Rb3GdHPd3Cl11 in P-1
functional: ML-r2SCAN+rVV10
vib. free energy (200 K): 4.3 meV atom⁻¹